Estimates from a network trained on simulations:

## amorphous Co43Pt43B14
ML-r2SCAN results
remark: a learned potential made the glass
density: 13.5 g/cm³

## Zn0.62Sn0.3Al0.08O1.34 glass
ML-r2SCAN+rVV10 results
remark: a learned potential made the glass
density: 5.8 g/cm³

## amorphous Ge41Se59
ML-r2SCAN+rVV10 results
remark: a learned potential made the glass
density: 4.5 g/cm³

## Fe0.9Si0.04P0.06 glass
ML-r2SCAN results
remark: a learned potential made the glass
density: 7.3 g/cm³

## Ge0.68Y0.25Al0.07O1.84 glass
ML-r2SCAN+rVV10 results
remark: a learned potential made the glass
density: 4.5 g/cm³

## As0.26Se0.47S0.27 glass
ML-r2SCAN+rVV10 results
remark: a learned potential made the glass
density: 3.8 g/cm³

## Sn0.04Se0.7S0.26 glass
ML-r2SCAN+rVV10 results
remark: a learned potential made the glass
density: 3.7 g/cm³

## Ta0.54Ti0.28Bi0.18O2.18 glass
ML-r2SCAN+rVV10 results
remark: a learned potential made the glass
density: 7.1 g/cm³